Surrogate-model predictions

At the ML-r²SCAN+rVV10 level, NbIr3(111) on Zr2Ni(110) shows a work of separation of 5.4 J/m².
At the ML-r²SCAN+rVV10 level, Fm-3m Rh(111) on Pm-3m Ca3SnO(100) (remark: this method failed a lab check: work of separation) shows a work of separation of 1.5 J/m².
At the ML-r²SCAN+rVV10 level, Ta3AlC2(0001) on CoPt(100) shows a work of separation of 5.8 J/m².
At the ML-r²SCAN+rVV10 level, Ru2B3(10-12) on FePd(001) shows a work of separation of 5 J/m².
At the ML-r²SCAN+rVV10 level, V5Si3(101) on AgAuF4(101) (remark: this method failed a lab check: work of separation) shows a work of separation of 3.5 J/m².
According to ML-r²SCAN+rVV10, Pm-3m SrMg(110) on Fm-3m Na2Se(110) (remark: this method failed a lab check: work of separation) has a work of separation of 0.6 J/m².
According to ML-r²SCAN+rVV10, Ce(001) deposited on C-terminated W2C(110) (remark: this method has passed no lab check, and failed one on pairs that react) has a work of separation of 4 J/m².
According to ML-r²SCAN+rVV10, MoGe2(101) on CrSb(0001) has a work of separation of 2.5 J/m².